ML-r²SCAN+U predicts that LaSeO3 (C2/c) has a CBM effective mass of 2.5 m_0.
ML-r²SCAN+rVV10 predicts that KBOF3 (P-1) has a CBM effective mass of 11 m_0.
ML-r2SCAN predicts that KTi2H2F11 (#2) has a CBM effective mass of 33 m_0.
ML-r²SCAN+rVV10 predicts that Cs2KIrCl6 (Fm-3m) has a CBM effective mass of 0.8 m_0.
ML-r2SCAN predicts that Fr3IrH6 (#225) has a CBM effective mass of 0.5 m_0.
ML-r²SCAN+rVV10 predicts that C18H14N2O2Cr2 (#14) has a CBM effective mass of 8 m_0.
ML-r2SCAN predicts that Ba3CaSb2O9 (#164) has a CBM effective mass of 0.3 m_0.
ML-r²SCAN+U gives Ba3MgO5 (I4/mcm) a CBM effective mass of 2.0 m_0.
ML-r2SCAN gives Zr2P3NO13 (#9) a CBM effective mass of 13 m_0.
ML-r²SCAN+rVV10 predicts that C17H19ClO (#2) has a CBM effective mass of 7 m_0.
ML-r2SCAN predicts that KAgAs2H8O10 (#4) has a CBM effective mass of 0.5 m_0.
ML-r²SCAN+rVV10 predicts that MgHgBr4 (R-3m) has a CBM effective mass of 0.4 m_0.
ML-r²SCAN+rVV10 predicts that C18H16I2N4 (#14) has a CBM effective mass of 5 m_0.
ML-r2SCAN gives Li8Ag32IF39 (P4) a CBM effective mass of 0.5 m_0.
ML-HSE06 with spin-orbit coupling where it matters, over all directions gives MgSiAsN (#2) (carriers: electrons) a CBM effective mass of 0.4 m_0.
ML-r²SCAN+rVV10 predicts that Rb4CeBi3Te8 (#166) has a CBM effective mass of 0.6 m_0.